Properties predicted by machine learning for possibly hypothetical materials

Q: What does ML-r²SCAN shifted to the HSE06 gap give for LuF3 in P-1?
A: The absorption coefficient at 589 nm from direct transitions is 0.0 per μm.